A fitted model's guesses for real and hypothetical materials (not calculations):

At the ML-r²SCAN+rVV10 with HSE06 band edges level, the Ag(001)–YAlO₃(001) (orthorhombic perovskite type) interface shows an electron injection barrier of 3.55 eV.